Task: estimate the ML-r2SCAN+rVV10 result for amorphous Si-Bi-O (cation ratio Si:Bi = 56:44) (remark: a learned potential made the glass).
Answer: mass per unit volume 5.45 g cm⁻³

Task: estimate the ML-HSE06 result for a Cl_O center in tetragonal GeO4Sn (I4_1md) (remark: further charges may be stable).
Answer: (1+/0) charge transition level above the VBM 3.06 eV

Task: estimate the ML-r2SCAN result for trigonal Na2STeZn (P3m1).
Answer: r2SCAN-BTE orientationally averaged lattice thermal conductivity at 300 K in the isotopically pure limit 1.48 W/(m·K)

Q: What does ML-r2SCAN+rVV10 with HSE06 band edges give for ML PbI2 contacted by CoSi2(111) (remark: this method failed a lab check)?
A: The Schottky barrier to the conduction band is 0.74 eV.

Q: What does ML-GW (G₀W₀@r2SCAN) give for orthorhombic Hg3O7Ti2 (Cmc2_1)?
A: The estimated band gap is 2.22 eV.

Q: What does ML-RPBE give for a (103)-oriented monoclinic Pd2TiZr surface (P2_1/m)?
A: The DFT-RPBE adsorption energy E_ads of H is -0.70 eV.

Task: estimate the ML-r2SCAN+rVV10 result for triclinic C16H28N2O5 (P1).
Answer: estimated band gap 4.65 eV

Task: estimate the ML-r2SCAN with HSE06's shift result for amorphous Si25.3B12.4O48.6N13.7 (remark: a learned potential made the glass; this method failed a lab check).
Answer: estimated optical gap E_opt from Tauc extrapolation 5.71 eV

Q: What does ML-r2SCAN give for Rh3Sc deposited on a-ZrO2 (remark: a learned potential made the glass)?
A: The work of separation with slabs frozen at the interface geometry is 3.24 J m-2.

Task: estimate the ML-r2SCAN with HSE06 band edges result for NbNi3 on F-terminated diamond(001) (remark: this method failed a lab check).
Answer: Schottky barrier to the conduction band 1.08 eV

Q: What does ML-r2SCAN give for a (103)-oriented tetragonal BeCo3Nb2Pt5V surface (P4/mmm)?
A: The vacuum work function is 4.72 eV.

Q: What does ML-r2SCAN give for the Co/InGaP2(110) metal-semiconductor junction?
A: The γ_int is 1.35 J m-2.

Task: estimate the ML-r2SCAN result for a (0001)-oriented trigonal CaO3Sc2 surface (P-3m1).
Answer: surface energy per unit area 1.23 J m-2

Task: estimate the ML-HSE06 result for monoclinic S3SeV2 (C2/m).
Answer: estimated band gap 0.00 eV

Task: estimate the ML-HSE06 with spin–orbit coupling result for the GaSb0.875As0.125/Cd0.5625Hg0.4375Se heterojunction on a (001) GaAs substrate (remark: this method failed a lab check).
Answer: valence band step from Hg0.4375Cd0.5625Se to GaAs0.125Sb0.875 1.13 eV

Task: estimate the ML model of a dielectric-dependent hybrid with spin–orbit coupling result for the β-Ga1.75In0.25O3/β-Ga0.5Al1.5O3 heterojunction on a (−201) β-In2O3 substrate (remark: this method failed a lab check).
Answer: conduction band step from β-In0.25Ga1.75O3 to β-Al1.5Ga0.5O3 1.06 eV

Q: What does ML-HSE06 give for MgCu4As2 (P42/mnm)?
A: The estimated band gap is 0.00 eV.

Q: What does ML-r2SCAN give for crystalline W3SrN4 deposited on a-ZrO2 (remark: a learned potential made the glass)?
A: The work of separation with slabs frozen at the interface geometry is 2.15 J m-2.

Task: estimate the ML-r2SCAN result for crystalline AuMo deposited on a-Al2O3 (remark: a learned potential made the glass; this method failed a lab check).
Answer: Φm,eff 4.64 eV

Q: What does ML-r2SCAN give for monoclinic Ag5Au4FeHoIn (C2/m) (remark: 4f levels left out)?
A: The estimated band gap is 0.00 eV.

Task: estimate the ML-r2SCAN result for amorphous Nb/Ti-doped Al2O3 (6 cation % Nb and 4 cation % Ti) (remark: a learned potential made the glass).
Answer: static dielectric constant ε0 9.8

Q: What does an ML model of a dielectric-dependent hybrid with spin–orbit coupling give for the β-Ga0.5Al1.5O3/β-Ga1.75In0.25O3 heterojunction on a (001) β-Ga2O3 substrate (remark: this method failed a lab check)?
A: The conduction band step from β-Al1.5Ga0.5O3 to β-In0.25Ga1.75O3 is -1.43 eV.

Task: estimate the ML-DD-RSH-CAM result for a Sc_Sr center in rhombohedral Al2O7Sb2Sr (R32) (remark: further charges may be stable).
Answer: (0/1−) charge transition level above the VBM 4.92 eV

Q: What does ML-r2SCAN give for tetragonal Cu3Ge4La2Pd (P-4m2)?
A: The unscreened plasma frequency is 4.59 eV.